Machine-learning estimates, not calculations

hexagonal WN(0001) on rhombohedral AlF3(11-20) was studied in ML-r2SCAN+rVV10 (remark: this method failed a lab check: work of separation), where its work of separation per unit area equals 0.9 J m-2.
Within ML-r2SCAN+rVV10, orthorhombic CrB(010) on P-AuBr(001) (remark: this method failed a lab check: work of separation) is found to have a work of separation per unit area of 1.1 J m-2.
Within ML-r2SCAN+rVV10, Ca(001) on OsO2(101) (rutile type) (remark: this method has passed no lab check, and failed one on pairs that react) is found to have an interface separation energy of 3 J m-2.
cubic HoTl(100) on rhombohedral RbLaO2(10-14) was studied in ML-r2SCAN+rVV10 (remark: this method failed a lab check: work of separation), where its work of separation per unit area equals 1.6 J m-2.